Estimates, from a fitted model

Columns: ML-estimated volume per atom V₀ [Å³ per atom]; ML-estimated melting point T_m [K]
H$_{12}$K$_{2}$O$_{14}$Se$_{2}$Zn is 11.26, 556
F$_{6}$Fe$_{2}$K is 14.00, 1148
Cu$_{5}$O$_{26}$Si$_{9}$Sr$_{3}$ is 12.46, 1592
HfSiS4 is 21.6, 1547
B$_{10}$Mg$_{7}$N is 10.62, 1779
CaPr$_{0.08}$SnB$_{1.92}$O$_{6}$ is 11.11, 1850
AsBa$_{2}$O$_{6}$Yb (P2$_{1}$/c, No. 14) is 14.39, 2171
Br$_{7}$LaTe is 35.3, 667
As$_{2}$Ti is 16.80, 1522
CrHg$_{5}$MoS$_{7}$ is 23.0, 962
H12PtC4N5Cl3 is 11.13, 449
Sr2Ni3F10 is 13.11, 1421
B$_{3}$HLa$_{2}$O$_{8}$ is 11.19, 1509
BaF$_{2}$Ga$_{2}$ is 19.11, 1065
SrAlBi2 is 31.4, 1015
Ti$_{0.93}$Hf$_{0.07}$C is 10.73, 3249
KTmGeS4 is 24.9, 1265
As$_{3}$BrO$_{12}$Sr$_{5}$ (P6$_{3}$/m, No. 176) is 15.84, 1841
Ho2NBr7 is 31.9, 711
Fe2Ag2S2Br2O is 22.5, 886
O$_{7}$W$_{2}$Y$_{2}$ (I4$_{1}$/a, No. 88) is 12.29, 2092
Be$_{3}$I$_{3}$LiO$_{3}$Sr (C2/c, No. 15) is 20.0, 1238
Ca4SBr4O is 26.3, 1254
P$_{2}$RbS$_{6}$Sb is 25.4, 786